Estimated by a model fitted to DFT

When N at an interstitial site directly beside the Pd_Ge substitutional defect in alpha-Ge is calculated with estimated HSE06, the pair binding energy at total charge +1 is 1.04 eV.
We ran ML-predicted HSE06 on the nearest-neighbour configuration of the Cu interstitial and one Mn atom in an interstitial position in beta-Ga2O3 (C2/m) and found that its pair binding energy at total charge +1 is 0.39 eV.